Q: What does ML-HSE06 hybrid DFT give for triclinic Ga24RuIn7N32 [P1]?
A: The predicted electronic band gap is 1.54 eV.

Task: estimate the ML-r2SCAN+rVV10 result for C8H5NSe5 [P21/c].
Answer: enthalpy of formation 0.15 eV/atom